Output of a DFT surrogate (not calculations):

ML-r²SCAN run on W2Ti2C3 (C2/m, #12) finished: λ at the reflectance dip = 515 nm